These calculated values have been blurred a little, so none is exact.

At the approximate r²SCAN+rVV10 with HSE06 band edges level, the E_v(HfS2) - E_v(ZrSeS) for a ZrSeS/HfS2 van der Waals heterostructure (remark: this method failed a lab check: barrier for holes) is -0.93 eV.
Applied to C_O-Hf_Si in α-quartz silica (P3_221) (remark: C_O–Hf_Si(+4) can rearrange into a lower defect; C_O–Hf_Si(+4) has rearranged away from the named sites; C_O–Hf_Si(+4) may not be converged; C_O–Hf_Si(+3) has rearranged away from the named sites; C_O–Hf_Si(+3) may not be converged; the host may rearrange around C_O–Hf_Si(+3); the host may rearrange around C_O–Hf_Si(+4)), approximate PBE0 gives the trap level E_t − E_v (+4/+3) as about 0.5 eV.
For F on O's site next to Ga on Al's site in θ-Al2O3 (C2/m), the metastable trap depth E_c − E_t (0/−1) expected from approximate HSE06 is about 1.2 eV.
For reference, the approximate r²SCAN lowest total energy found for defects 3.93 Å apart minus that of the nearest pair in the -2 charge state for N_O-N_O in C-type yttrium oxide is -0.08 eV.
For the pairing energy for neutral pair from neutral constituents (isolated defects minus complex) for Si_Ga-V_N in alpha-gallium nitride, the approximate HSE06 value is 0.4 eV.
Approximate r²SCAN+rVV10 with HSE06 band edges | tetragonal Si3Ge(112) [diamond structure (110)] deposited on orthorhombic Bi2Al4O9(010) | E_v(Si3Ge) - E_v(Bi2Al4O9) | 2.9 eV
Going by approximate HSE06, the pairing energy for neutral pair from neutral constituents (isolated defects minus complex) for F_O-V_La in rhombohedral lanthanum aluminate should be 4.5 eV.
The approximate PBE0 number for the trap level E_t − E_v (−1/−2) of B on N's site next to Be on B's site in h-BN (P63/mmc) is 4.42 eV.
Method: approximate HSE06; property: trap level E_t − E_v (+3/+2); structure: Al_Y-Ge_Y in C-type yttrium oxide (remark: the host may rearrange around Al_Y–Ge_Y(+3)); value: 0.62 eV.
Evaluating the metastable trap depth E_c − E_t (−2/−3) for La_Hf-Mg_Hf in HfO2 (hafnium oxide) (Pca2_1) with approximate HSE06 gives about 4.7 eV.
For reference, the approximate HSE06+SOC E_c(In0.0625Al0.125Ga0.8125As) - E_c(In0.125Al0.875As) for the junction between Al0.875In0.125As and In0.0625Al0.125Ga0.8125As on a (001) GaAs substrate is 0.04 eV.
The trap level E_t − E_v (+2/+1) obtained with approximate HSE06 for Ga on In's site next to interstitial F in bixbyite In2O3 (Ia-3) (remark: Ga_In–F_i(+2) can rearrange into a lower defect; Ga_In–F_i(+1) can rearrange into a lower defect; Ga_In–F_i(+1) is lower with its parts further apart; Ga_In–F_i can rearrange into a lower defect) is -0.18 eV.
Modelling titanium interstitial migration in LaAlO3 (lanthanum aluminate) (R-3c, rhombohedral, charge state +4) (remark: In r2SCAN a form with the displaced host atom further from the guest, or the host further rearranged, lies up to 0.3 eV below the lowest compact form) with approximate HSE06, one finds that the energy barrier for three-dimensional migration is about 2.14 eV.
What does approximate r²SCAN+rVV10 with HSE06 band edges give for the E_v(AlF3) - E_v(SrGd2O4) of R-3c AlF3(11-20) on Pnma SrGd2O4(001) (remark: 4f levels left out)? about -5.2 eV.
In this work, the trap level E_t − E_v (+4/+2) for O_As-V_As in zinc blende aluminum arsenide (F-43m) (remark: the host may rearrange around O_As–v_As(+2); O_As–v_As can rearrange into a lower defect; at or just beyond a band edge in HSE06) at the approximate HSE06 level is 0.18 eV.
